Machine-learning estimates, not calculations

formula & symmetry & system & theory & remark & result \\
\hline
wurtzite GaN & - & C_Ga-O_i pair & ML-HSE06 & shallow levels aren't counted & thermodynamic charge transition level (+2/+1) from the valence band 0.26 eV \\
2H-WS2 & P63/mmc & Nb_W substitution paired with Zr at a W site & surrogate HSE06 & shallow levels aren't counted & transition level above valence band (-2/-3) 1.08 eV \\
orthorhombic Si2N2O & - & Se_O substitution paired with a vacancy on the silicon site & ML-predicted HSE06 & shallow levels aren't counted & energy of the +1/0 transition above the valence band top 1.59 eV \\
m-HfO2 & - & Si substituting for Hf beside C in place of one Hf atom & ML-HSE06 & shallow levels aren't counted & thermodynamic -3/-4 level above the valence band 5.04 eV \\
C & Fd-3m & P_C-Se_C complex & estimated HSE06 & shallow levels aren't counted & +2/+1 charge-state transition energy above the VBM 1.81 eV \\
hexagonal BN & - & nearest-neighbour pair of a single B atom replacing N and one Ge atom in place of a host B atom & ML-estimated HSE06 & shallow levels aren't counted & position of the 0/-1 level above the VBM 3.13 eV \\
InGaZnO4 & P2/m & Ag at a Ga site paired with a Zn interstitial, an ordered alloy & surrogate HSE06 & shallow levels aren't counted & +2/+1 thermodynamic level (from VBM) 0.18 eV \\
bixbyite In2O3 & - & complex of Be substituting for In and a N_i interstitial & ML-estimated HSE06 & shallow levels aren't counted & location of ε(+2/+1) above the valence band edge 1.16 eV \\
zinc-blende GaSb & F-43m & Be on Ga's site next to Ca on Ga's site & estimated HSE06 & shallow levels aren't counted & location of ε(-1/-2) above the valence band edge 0.18 eV \\
α-Al2O3 & R-3c & Ca on Al's site next to interstitial N & ML-predicted HSE06 & shallow levels aren't counted & transition level above valence band (+1/0) 1.95 eV \\
cubic Sc2O3 & Ia-3 & Al_Sc-V_Sc pair & surrogate HSE06 & shallow levels aren't counted & transition level for 0/-3 relative to the VBM 1.85 eV \\
diamond cubic Si & Fd-3m & nearest-neighbor pair of an extra, interstitial copper atom and interstitial copper & ML-HSE06 & shallow levels aren't counted & energy of the +1/0 transition above the valence band top 0.67 eV \\
3C-CSi & F-43m, #216 & interstitial fluorine neighboring interstitial vanadium & ML-predicted DFT-HSE06 & shallow levels aren't counted & transition level above valence band (+1/0) 1.77 eV \\
α-quartz SiO2 & - & Se occupying one O site directly beside S substituting for O & surrogate HSE06 & shallow levels aren't counted & +1/0 thermodynamic level (from VBM) 2.16 eV \\
rock-salt MgO & - & F at an interstitial site directly beside Al at a site normally held by Mg & ML-estimated HSE06 & shallow levels aren't counted & transition level for +2/+1 relative to the VBM 0.23 eV \\
romarchite (SnO) & - & Zn_Sn-K_i complex & surrogate HSE06 & shallow levels aren't counted & +1/0 ionization level above the VBM 0.18 eV \\
wurtzite AlN & P63mc & first-neighbour pair formed by Br occupying one N site and Hf occupying one Al site & surrogate HSE06 & shallow levels aren't counted & transition level above valence band (+2/+1) 3.48 eV \\
hafnon, HfSiO4 & - & Sn_Hf substitutional defect and N occupying one O site on neighbouring sites & surrogate HSE06 & shallow levels aren't counted & location of ε(+4/+3) above the valence band edge 0.91 eV \\
wurtzite ZnO & - & complex of a chromium atom at an interstitial site and an extra, interstitial zinc atom & ML-estimated HSE06 & shallow levels aren't counted & transition level above valence band (+4/+3) 0.71 eV \\
monoclinic ZrO2 & - & Sn_Zr-Sr_Zr complex & ML-HSE06 & shallow levels aren't counted & transition level above valence band (+1/0) 0.41 eV \\
HfZrO4 & Pc & substitutional P on the Zr site in the first coordination shell of a single F atom replacing O, an ordered alloy & ML-HSE06 & shallow levels aren't counted & thermodynamic -2/-4 level above the valence band 5.14 eV \\
zinc-blende GaAs & F-43m & La on Ga's site next to interstitial Ni & estimated HSE06 & shallow levels aren't counted & ε(+1/0) − E_V 0.23 eV \\
zinc-blende CdTe & - & bromine replacing a tellurium atom next to a Cl_Te substitution & ML-predicted HSE06 & shallow levels aren't counted & transition level above valence band (+2/0) 1.41 eV \\
cuprite Cu2O & - & nearest-neighbor pair of a Cr_i interstitial and scandium replacing a copper atom & ML-predicted HSE06 & shallow levels aren't counted & position of the +3/+2 level above the VBM 0.13 eV \\